Machine-learning estimates for materials that may not exist

SnI₄O₁₂ (P1̄), at 300 K
functional: ML-r²SCAN+rVV10
median group speed of heat-conducting phonon modes: 1.94 km/s

MgSF₄ (Cmmm), at 300 K
functional: ML-r²SCAN+U
median group speed of heat-conducting phonon modes: 3.37 km/s